Surrogate-model predictions

Compound  Functional  Remark  Ideal work of separation [J/m2]
Cu3Ge (001) [Pmmn] with a Be (0001) [P6_3/mmc] overlayer  ML-r2SCAN+rVV10  -  2.41
P63/mmc Ti(10-10) on Pm-3m LuPd(100)  ML-r2SCAN+rVV10  -  3.55
AgCuS (110) [Cmcm] with a SrPd2 (100) [Fd-3m] overlayer  ML-r2SCAN+rVV10  this method failed a lab check: work of separation  2.35
ZrTe5 (021) [Cmcm] with a NbAs (101) [I4_1md] overlayer  ML-r2SCAN+rVV10  -  1.53
BeTe (110) [F-43m] with a Ti8Se3 (001) [C2/m] overlayer  ML-r2SCAN+rVV10  this method failed a lab check: work of separation  1.27
TaSi2 (10−11) covered by Os (0001)  ML-r2SCAN+rVV10  this method has passed no lab check, and failed one on pairs that react  4.43
ScAlN2 (100) [Pmc2_1] [wurtzite (11-20)] with a BiTaO4 (010) [Pnna] overlayer  ML-r2SCAN+rVV10  -  1.76
BaTiO3 (100) [P4mm] with a Pt3Si (11-1) [C2/m] overlayer  ML-r2SCAN+rVV10  this method failed a lab check: work of separation  1.36
MoSe2 (0001) [P6_3/mmc] with a TaAs (001) [I4_1md] overlayer  ML-r2SCAN+rVV10  this method failed a lab check: work of separation  1.71
InGaAs2 (001) [P-4m2] [zincblende (100)] with a TaIr3 (100) [Pm-3m] overlayer  ML-r2SCAN+rVV10  this method failed a lab check: work of separation  3.22
Ni3S2 (10-11) [R32] with an Y4C5 (100) [Pbam] overlayer  ML-r2SCAN+rVV10  -  1.74
I-4 BPO4(100) on Fm-3m Mg2Ge(110)  ML-r2SCAN+rVV10  -  1